Values estimated by a neural network (not first-principles results).

[ML-HSE] Y2BeAl2O7 [P-421m], (110) surface plane, from the bulk band edges: E_vac − E_VBM = 7.10 eV